# Output of a DFT surrogate for known or invented materials

Task: estimate the ML-HSE06 with spin–orbit coupling result for the interface of In0.5625Al0.4375As0.875Sb0.125 with AlPSb (Sb content 81.25%) (substrate: InP(001)) (remark: this method failed a lab check).
Answer: barrier height for electrons going from In0.5625Al0.4375As0.875Sb0.125 to AlP0.1875Sb0.8125 0.4 eV

Q: What does an ML model of a learned potential give for a-Si–La–Ti–O–N (31.1 at.% Si, 3.7 at.% La, 2.2 at.% Ti, 44.7 at.% O and 18.3 at.% N)?
A: The volumetric mass density is 3.0 g/cm^3.

Task: estimate the ML-r2SCAN result for amorphous Si48S52 (remark: a learned potential made the glass).
Answer: low-frequency dielectric constant 6.4

Q: What does ML-r2SCAN give for a (211) slab of Mg4Mn3Ga3 (Im-3)?
A: The workfunction is 3.8 eV.

Task: estimate the ML-r2SCAN result for HfPa3Te20 (C2/m).
Answer: resistivity ρ at 300 K 178 micro-ohm cm

Task: estimate the ML model of a dielectric-dependent hybrid with spin–orbit coupling result for the interface of β-AlGaO3 with β-Ga2O3 (substrate: β-Al0.75In0.5Ga0.75O3(−201)) (remark: this method failed a lab check).
Answer: barrier height for electrons going from β-AlGaO3 to β-Ga2O3 -0.8 eV

Q: What does ML-r2SCAN give for Tc3Ir/ZrO2, with 2 interfacial O atoms per nm² (remark: a learned potential made the glass)?
A: The unrelaxed work of separation is 2.7 J m⁻².

Task: estimate the ML-r2SCAN result for the (112) surface of SrPdF4 (I4/mcm) (from the bulk band edges).
Answer: valence band maximum below the vacuum level 6.5 eV

Q: What does ML-r²SCAN+rVV10 give for amorphous Sn77As16Se7 (remark: a learned potential made the glass)?
A: The formation energy relative to the pure elements is 0.1 eV per atom.

Q: What does ML-r2SCAN give for BaAgYSi2 (I-4m2)?
A: The predicted VBM–CBM gap is 0.0 eV.

Q: What does ML-r²SCAN+rVV10 give for amorphous 60.4HfO2·25.8B2O3·13.8BaO (remark: a learned potential made the glass)?
A: The volumetric mass density is 6.3 g/cm^3.

Task: estimate the ML-HSE06 with spin–orbit coupling result for the interface of AlGaAs (Al content 75%) with AlAsP (P content 25%) (substrate: Ge(110)) (remark: this method failed a lab check).
Answer: barrier height for electrons going from Al0.75Ga0.25As to AlAs0.75P0.25 -0.2 eV

Task: estimate the ML-r²SCAN with HSE06 band edges result for YIn on CdS(0001) (remark: this method failed a lab check).
Answer: barrier height ΦBn -0.4 eV

Q: What does ML-RPBE give for a (0001) slab of InFeZr2 (R-3m)?
A: The ΔE_S (RPBE) is -2.9 eV.

Q: What does ML-r2SCAN give for crystalline Pd3Hf/SiO2 (remark: a learned potential made the glass; this method failed a lab check)?
A: The WF_eff is 4.3 eV.

Q: What does ML-r2SCAN give for Al and Ni on each other's sites in U3NiAl2N (Fd-3m) (charge: 0)?
A: The antisite pair formation energy (nearby sites) is 1.1 eV.

Task: estimate the ML model of a dielectric-dependent hybrid with spin–orbit coupling result for the interface of Sr0.5Pb0.5Hf0.25Ge0.75O3 with YAl0.75In0.25O3 (substrate: Sr0.5Pb0.5Hf0.25Ge0.75O3(001)) (remark: this method failed a lab check).
Answer: barrier height for holes going from Sr0.5Pb0.5Hf0.25Ge0.75O3 to YAl0.75In0.25O3 0.9 eV

Q: What does ML-r²SCAN+rVV10 with HSE06 band edges give for F-43m ZnS(100)/R-3c AlF3(0001)?
A: The barrier height for holes going from ZnS to AlF3 is 5.4 eV.

Task: estimate the ML-r2SCAN result for ScNi9Ge2 (P4/mmm).
Answer: K0 196 GPa

Task: estimate the ML-r²SCAN with HSE06 band edges result for a Ti atom occupying a Nb lattice site in Ca2NbN3 (C2/c) (at the defect's most favorable μ limit) (remark: further charges may be stable).
Answer: formation energy with the Fermi level at midgap 0.2 eV

Q: What does ML-r²SCAN+rVV10 give for InPS (P21/c) (remark: without LO-TO splitting)?
A: The highest Γ-point phonon frequency is 433 cm⁻¹.

Q: What does ML-r²SCAN with HSE06 band edges give for a Li atom occupying a Hg lattice site in Ag2HgSiS4 (I-42m) (remark: further charges may be stable)?
A: The trap level Et − Ev (-1/0) is 0.1 eV.

Q: What does ML-r²SCAN and r²SCAN+rVV10 give for Zn3Fe2SiS8 (P-4)?
A: The static relative permittivity is 10.

Task: estimate the ML-r2SCAN result for MoPdAg2 (P21/m).
Answer: formation enthalpy 0.1 eV per atom

Task: estimate the ML-HSE06 result for interstitial Li in Li2BaTe2 (Pnma) (remark: further charges may be stable).
Answer: trap level Et − Ev (0/+1) 2.4 eV

Task: estimate the ML-HSE06 result for GaGe2Si4As (R3m).
Answer: predicted VBM–CBM gap 0.9 eV

Task: estimate the ML-r²SCAN+rVV10 with HSE06 band edges result for P4/nmm CaHBr(001)/P-3m1 CaMg2N2(0001).
Answer: barrier height for holes going from CaHBr to CaMg2N2 -3.8 eV

Task: estimate the ML-HSE06 result for LiAlO2 (Pna21).
Answer: ε_inf 2.6

Task: estimate the ML-HSE06 result for Nb3SeF3Br4 (P3m1).
Answer: predicted VBM–CBM gap 1.8 eV

Q: What does ML-r²SCAN+rVV10 with HSE06 band edges give for Al vacancy in Cs2KAl3Hg6Te12 (R3) (remark: further charges may be stable)?
A: The trap level Et − Ev (-1/0) is 0.6 eV.

Task: estimate the ML-r2SCAN result for a neutral S monovacancy in Y4AgSeS2 (P2/m) (S-rich limit).
Answer: formation enthalpy 4.9 eV

Q: What does ML-PBEsol give for SrMg5InBi3Pd9 (C2/c)?
A: The shear modulus G is 29 GPa.